Estimates only: a machine-learned model predicted what each named method would give, and no value below is a calculation or measurement. Some random noise has been added.

In this work, the interface segregation energy for P on a host lattice site at an interface site in the ZrGe/Si(100) stack (remark: an idealized interface) at the surrogate r²SCAN level is -1.54 eV.
Note that the surrogate r²SCAN bulk-to-interface segregation energy for one vanadium atom in an interstitial position at the interface of Si(111) with an overlayer of Ni2B (remark: an idealized interface) is about -1.9 eV.
Applied to an extra Cr atom between lattice sites at the interface of ScGe on Si(100) (remark: an idealized interface), surrogate r²SCAN gives the best-site segregation energy as -2.0 eV.
In the case of P at a site normally held by Si in the interfacial region of Pt (fcc)/Si(110) (remark: an idealized interface), the interface segregation energy (referenced to the dopant inside the semiconductor, negative if the best interface site attracts it) from surrogate r²SCAN is about -0.8 eV.
The segregation energy (final minus initial energy as the dopant leaves the semiconductor interior for the best interface site) that surrogate r²SCAN assigns to a substitutional Ge atom in the interfacial region of amorphous Y0.8Al0.2O1.5/Si(100) (remark: an idealized interface; a learned potential made the glass) is 0.0 eV.
For one vanadium atom in an interstitial position at the interface between CoSi2 and Si(111) (remark: an idealized interface), the energy of segregation (dopant at the optimal interface site minus dopant in the semiconductor) at the surrogate r²SCAN level of theory is -2.7 eV.
If surrogate r²SCAN is used for an interface between Ru and Si(111) containing a single W interstitial (remark: an idealized interface), the resulting segregation energy per atom (most stable interface position minus a position inside the semiconductor) is -2.2 eV.
If surrogate r²SCAN is used for an interstitial N atom at the Ge(100) face beneath a layer of Pt3Si (cementite type) (remark: an idealized interface), the resulting interface segregation energy (referenced to the dopant inside the semiconductor, negative if the best interface site attracts it) is -1.7 eV.
The surrogate r²SCAN value of the interfacial segregation energy for interstitial Mo at the buried interface of Pt-covered Si(100) (remark: an idealized interface) is about -1.9 eV.
